MoPd4Au intermetallic [C222, No. 21] was studied in ML-r2SCAN, where its lowest plasma frequency equals 3.10 eV.
Within ML-r2SCAN, Y3Au2Zn3 intermetallic [Cmcm, No. 63] is found to have a lowest plasma frequency of 2.45 eV.
Within ML-r2SCAN+rVV10, the thallium titanium zirconium telluride TlTiZrTe3 [Cmcm, No. 63] is found to have a lowest plasma frequency of 0.89 eV.
Within ML-r2SCAN+rVV10, the copper mercury tin oxide Cu2HgSn2O4 [P21/c, No. 14] is found to have a lowest plasma frequency of 0.55 eV.
Within ML-r2SCAN, Cr4Mn5Al intermetallic [P4/mmm, No. 123] is found to have a lowest plasma frequency of 2.83 eV.
CaMnMg2Au4 [I4mm] was studied in ML-r2SCAN, where its lowest plasma frequency equals 5.20 eV.
Pt9LaAl2 intermetallic [P4/mmm, No. 123] was studied in ML-r2SCAN, where its lowest plasma frequency equals 2.98 eV.
Within ML-r2SCAN, CaScPt4V2 intermetallic [P-6m2, No. 187] is found to have a lowest plasma frequency of 1.77 eV.
the lanthanum manganese gold antimonide LaMnAuSb2 [I-4m2, No. 119] was studied in ML-r2SCAN, where its lowest plasma frequency equals 2.23 eV.
Ni4MnAl3 [P4/mmm] was studied in ML-r2SCAN, where its lowest plasma frequency equals 5.25 eV.
Ca3Cu2 intermetallic [Cmc21, No. 36] was studied in ML-r2SCAN+rVV10, where its lowest plasma frequency equals 3.00 eV.
SrRhCuSi [R3m] was studied in ML-r2SCAN, where its lowest plasma frequency equals 1.87 eV.
Within ML-r2SCAN, MgPtAl intermetallic [P63/mmc, No. 194] is found to have a lowest plasma frequency of 6.39 eV.
Within ML-r2SCAN, the hafnium tantalum manganese boride Hf3Ta2Mn7B9 [Cmmm, No. 65] is found to have a lowest plasma frequency of 1.53 eV.
Within ML-r2SCAN, Cr5SiB2 [I4/mcm, No. 140] is found to have a lowest plasma frequency of 1.42 eV.
ScCu6Pd6 intermetallic [Immm, No. 71] was studied in ML-r2SCAN, where its lowest plasma frequency equals 4.18 eV.